Learned estimates of DFT results for known or invented materials (not simulated directly)

Compound  Symmetry  Method  Plasma energy ħω_p [eV]
BaSr4Al5Sn  P-6m2  ML-r2SCAN meta-GGA  2.33